SrCrIrO6 (P312) was studied in ML-r²SCAN (remark: without LO-TO splitting), where its top optical phonon equals 703 cm-1.

Within ML-r²SCAN, ordered Mg0.25Zn0.75F2 (Cm) (remark: without LO-TO splitting) is found to have a top optical phonon of 560 cm-1.